ML estimates for materials that may not exist:

[ML-r2SCAN+rVV10 with HSE06 band edges] monoclinic NbAs2 (001) deposited on rhombohedral MoS2 (0001) (remark: this method failed a lab check): n-type barrier height = 0.5 eV
[ML-r2SCAN+rVV10 with HSE06 band edges] cubic TaC (100) deposited on cuprite Cu2O (110) (remark: this method failed a lab check): n-type barrier height = 0.8 eV
[ML-r2SCAN+rVV10 with HSE06 band edges] cubic PdCu3 (110) deposited on rhombohedral GeSb2Te4 (0001) (remark: this method failed a lab check): n-type barrier height = 0.0 eV
[ML-r2SCAN+rVV10 with HSE06 band edges] fcc Au (111) deposited on orthorhombic Ba3P4 (100) (remark: this method failed a lab check): n-type barrier height = 0.4 eV
[ML-r2SCAN+rVV10 with HSE06 band edges] Pm-3m MgAg(110) on I41/amd BaCu2O2(100) (remark: this method failed a lab check): n-type barrier height = 0.7 eV
[ML-r2SCAN+rVV10 with HSE06 band edges] monoclinic NbSb2 (20-1) deposited on rhombohedral Ga2O3 (0001) (remark: this method failed a lab check): n-type barrier height = 1.8 eV
[ML-r2SCAN+rVV10 with HSE06 band edges] Pnma Cr3C2(101) on Ima2 Sr2In2O5(100) (remark: this method failed a lab check): n-type barrier height = 0.4 eV
[ML-r2SCAN+rVV10 with HSE06 band edges] I4/mmm La2BiO2(101) on R-3m NaTmS2(0001) (remark: this method failed a lab check; 4f levels left out): n-type barrier height = 0.6 eV
[ML-r2SCAN+rVV10 with HSE06 band edges] hexagonal Sm (0001) deposited on orthorhombic InPO4 (011) (remark: this method failed a lab check; 4f levels left out): n-type barrier height = 0.6 eV
[ML-r2SCAN+rVV10 with HSE06 band edges] hexagonal Ta2GaC (0001) deposited on rhombohedral CuGaO2 (01-12) (remark: this method failed a lab check): n-type barrier height = 0.8 eV
[ML-r2SCAN+rVV10 with HSE06 band edges] α-Ta (100) deposited on rhombohedral MgCN2 (01-12) (remark: this method failed a lab check): n-type barrier height = 1.5 eV
[ML-r2SCAN+rVV10 with HSE06 band edges] hexagonal Ti2InN (0001) deposited on hexagonal CuScO2 (10-10) (remark: this method failed a lab check): n-type barrier height = 1.5 eV
[ML-r2SCAN+rVV10 with HSE06 band edges] Fm-3m Ag(111) on Pnma CaSnO3(001), fit 3 (remark: this method failed a lab check): n-type barrier height = 0.9 eV
[ML-r2SCAN+rVV10 with HSE06 band edges] P4/mmm TiAl(101) on Fm-3m Na2Se(111) (remark: this method failed a lab check): n-type barrier height = 0.5 eV
[ML-r2SCAN+rVV10 with HSE06 band edges] cubic ZrN (100) deposited on rhombohedral In6WO12 (0001) (remark: this method failed a lab check): n-type barrier height = -0.1 eV
[ML-r2SCAN+rVV10 with HSE06 band edges] P41212 Ti5Si4(100) on P-3m1 PtS2(0001) (remark: this method failed a lab check): n-type barrier height = 0.7 eV